A fitted model's guesses for real and hypothetical materials (not simulated directly)

1. BaTiO3–LaScO3 heterointerface, strained to KNb0.5Sb0.5O3 (001): an ML model of a dielectric-dependent hybrid + SOC (remark: this method failed a lab check) hole barrier from the first layer into the second 0.21 eV
2. KTaO3/SrZr0.75Hf0.25O3 on KTaO3(001): an ML model of a dielectric-dependent hybrid + SOC (remark: this method failed a lab check) hole barrier from the first layer into the second 0.23 eV